Estimates, from a fitted model

# ML-estimated average volume per atom [Å³]; ML-estimated bulk modulus [GPa]
Ca2Y2Ru2O is 21 83
KP3Se2O12 is 13.8 32.6
In4Cu4Nb5 is 16.9 141
CuK6Mn3Se10 is 29 22.2
LaBr9Cl3O4 is 29 10.8
Cs2KIn6FeGe6 is 28 36.8
K2MgSn2Se6 is 30 18.5
Na2Si2Se5 is 27 19.6
Eu10Ru6Sb13 is 26 52
KH2Sr2N3F2 is 14.8 36.4
CaTi2AuI9O29 is 15.0 37.3
SrTiH6O6 is 9.4 44.6
KTlBr4 is 36 11.9
Ti2N2F is 10.8 155
KV7H16PbBr3O2 (Cc, No. 9) is 12.5 28.8
Gd7RhS12 is 21 86
BaPr2CoO5 is 15.0 115
YCu2Bi2C2O4 is 15.9 63
Ag2NiSe2O14 is 15.6 18.9
CsAgGe3Br14 is 34 10.8
Na2Sr5Mo3O15 is 13.7 84
Li8AlAsCl3O3 is 13.7 46.8
SrB4 is 11.2 144
La5Sn3 is 33 49.5